Surrogate-model predictions for possibly hypothetical materials (not first-principles results).

We ran ML-r2SCAN+rVV10 on CdGa₂SnP₄ in I4̄2m, #121 and found that its average lattice thermal conductivity κL at 300 K without isotope scattering (Boltzmann transport equation, r2SCAN) is 29.6 W/(m·K).
We ran ML-r2SCAN+U on C₈H₁₄CoO₁₂ in P1̄, #2 (at 300 K) and found that its phonon thermal conductivity of the isotopically pure crystal is 2.00 W/(m·K).
We ran ML-r2SCAN+rVV10 on ordered GeSe₀.₈S₀.₂ in Cmc2₁, #36 (at 300 K) and found that its phonon thermal conductivity of the isotopically pure crystal is 3.9 W/(m·K).
When K₃Cd₂Ga₂AgSb₂Te₄ in I2₁2₁2₁, #24 is calculated with ML-r2SCAN+rVV10, the average lattice thermal conductivity κL at 300 K without isotope scattering (Boltzmann transport equation, r2SCAN) is 0.54 W/(m·K).
We ran ML-DFT-r2SCAN on Ac₂MgTiS₆ in P2₁/c, #14 (at 300 K) and found that its phonon thermal conductivity of the isotopically pure crystal is 1.61 W/(m·K).
When BaCaTiO₄ in P2₁/m, #11 (temperature: 300) is calculated with ML-DFT-r2SCAN, the average lattice thermal conductivity κL at 300 K without isotope scattering (Boltzmann transport equation, r2SCAN) is 1.48 W/(m·K).
When AuTaO₄ in I2₁2₁2₁, #24 (at 300 K) is calculated with ML-DFT-r2SCAN, the phonon thermal conductivity of the isotopically pure crystal is 9.2 W/(m·K).
When ZrSnSi2Se6 in C2221 (temperature: 300) is calculated with ML-r2SCAN+rVV10, the average lattice thermal conductivity κL at 300 K without isotope scattering (Boltzmann transport equation, r2SCAN) is 1.43 W/(m·K).
We ran ML-DFT-r2SCAN on Cu2GeSeS2 in Cmc21 (at 300 K) and found that its phonon thermal conductivity of the isotopically pure crystal is 5.5 W/(m·K).
When ScTi₃N₅ in P1̄, #2 is calculated with ML-r2SCAN+rVV10, the average lattice thermal conductivity κL at 300 K without isotope scattering (Boltzmann transport equation, r2SCAN) is 7.0 W/(m·K).
When Y4TiRu2O9Br6 in Pm (at 300 K) is calculated with ML-DFT-r2SCAN, the phonon thermal conductivity of the isotopically pure crystal is 3.05 W/(m·K).
When CdGeTeSe in P3m1, #156 (temperature: 300) is calculated with ML-r2SCAN+rVV10, the average lattice thermal conductivity κL at 300 K without isotope scattering (Boltzmann transport equation, r2SCAN) is 1.94 W/(m·K).
We ran ML-r2SCAN+rVV10 on Co2Ge3O8 in C2/m (at 300 K) and found that its phonon thermal conductivity of the isotopically pure crystal is 17.3 W/(m·K).
When RbLiSmTiSe₈ in P1̄, #2 is calculated with ML-r2SCAN+rVV10, the average lattice thermal conductivity κL at 300 K without isotope scattering (Boltzmann transport equation, r2SCAN) is 0.67 W/(m·K).
We ran ML-r2SCAN+U on Na₂Cr₃Cd₂F₁₆ in P2₁/m, #11 (at 300 K) and found that its phonon thermal conductivity of the isotopically pure crystal is 1.15 W/(m·K).
When LiRhGeO4 in P4122 is calculated with ML-DFT-r2SCAN, the average lattice thermal conductivity κL at 300 K without isotope scattering (Boltzmann transport equation, r2SCAN) is 26.4 W/(m·K).
When Ra2Mg2Sb2Te in P63/mmc (at 300 K) is calculated with ML-r2SCAN+rVV10, the phonon thermal conductivity of the isotopically pure crystal is 2.82 W/(m·K).
When lithium aluminum diselenide in Pna2₁, #33 (at 300 K) is calculated with ML-DFT-r2SCAN, the phonon thermal conductivity of the isotopically pure crystal is 9.5 W/(m·K).
We ran ML-r2SCAN+U on SrAl2Ir2O7 in I4/mmm (at 300 K) and found that its phonon thermal conductivity of the isotopically pure crystal is 8.0 W/(m·K).
We ran ML-DFT-r2SCAN on ScSe₂ in P2₁/c, #14 and found that its average lattice thermal conductivity κL at 300 K without isotope scattering (Boltzmann transport equation, r2SCAN) is 2.42 W/(m·K).
We ran ML-DFT-r2SCAN on SrLu2S4 in P-1 (at 300 K) and found that its phonon thermal conductivity of the isotopically pure crystal is 3.5 W/(m·K).
When CaGeP₂ in I4̄2d, #122 (temperature: 300) is calculated with ML-DFT-r2SCAN, the average lattice thermal conductivity κL at 300 K without isotope scattering (Boltzmann transport equation, r2SCAN) is 1.50 W/(m·K).
We ran ML-r2SCAN+rVV10 on K₂ScSbSe₄ in R3̄m, #166 (temperature: 300) and found that its average lattice thermal conductivity κL at 300 K without isotope scattering (Boltzmann transport equation, r2SCAN) is 1.56 W/(m·K).
We ran ML-r2SCAN+U on LiMnB2O5 in P-3m1 (at 300 K) and found that its phonon thermal conductivity of the isotopically pure crystal is 7.2 W/(m·K).